Estimated by a model fitted to DFT

Calculations on Al on Si's site next to N on C's site in 4H-SiC [P63mc] with ML-predicted hybrid DFT (HSE06) yield a binding energy (positive if they attract) (between neutral defects) of 3.94 eV.

With estimated hybrid DFT (HSE06), we obtain for a vanadium interstitial defect paired with a Cu interstitial defect in diamond cubic Si a binding energy (positive if they attract) (Fermi level at the conduction band's bottom) of 0.93 eV.

Calculations on a Na–F defect pair (Na_Ga–F_N) in wurtzite GaN [P6_3mc] with ML-predicted hybrid DFT (HSE06) yield a binding energy (positive if they attract) (Fermi level at the valence band's top) of 1.49 eV.

With ML-hybrid DFT (HSE06), we obtain for a Ni–Cr defect pair (Ni_i–Cr_i) in o-HfO2 [Pca2_1] a binding energy (positive if they attract) (Cr_i(-1) + Ni_i(0) → Cr_i–Ni_i(-1)) of 0.65 eV.